Estimated by a model fitted to DFT

* LiPb (01-12) covered by SrHg (111): ML-predicted r2SCAN+rVV10 work of separation 1.08 J/m²
* ZrTe (10-10) covered by WC (11-20): ML-predicted r2SCAN+rVV10 work of separation 1.3 J/m²
* ScAl3 (100) covered by V3B2 (110): ML-predicted r2SCAN+rVV10 work of separation 4.15 J/m²
* P-3m1 SiTe2(10-10) on C2/c Nb2O5(111): ML-predicted r2SCAN+rVV10 (remark: this method failed a lab check: work of separation) work of separation 0.3 J/m²
* ZnV2O6 (001) covered by TaAs2 (20-1): ML-predicted r2SCAN+rVV10 (remark: this method failed a lab check: work of separation) work of separation 0.72 J/m²
* CuBr (110) covered by ScSi (010): ML-predicted r2SCAN+rVV10 (remark: this method failed a lab check: work of separation) work of separation 1.42 J/m²
* I41/amd Sn(110) on P-421m BaTe3(101): ML-predicted r2SCAN+rVV10 (remark: this method failed a lab check: work of separation) work of separation 0.57 J/m²
* NaTmS2 (10-14) covered by MnIr (112): ML-predicted r2SCAN+rVV10 (remark: this method failed a lab check: work of separation) work of separation 1.83 J/m²
* Tl (0001) covered by Ru (10-10): ML-predicted r2SCAN+rVV10 work of separation 2.58 J/m²
* P-6m2 NbN(10-12) on I4/mmm WSi2(001): ML-predicted r2SCAN+rVV10 work of separation 4.05 J/m²
* R32 Ni3Se2(10-11) on I4/mmm Ba2ZrO4(001): ML-predicted r2SCAN+rVV10 (remark: this method failed a lab check: work of separation) work of separation 0.91 J/m²
* K (100) covered by TbMg (100): ML-predicted r2SCAN+rVV10 work of separation 0.73 J/m²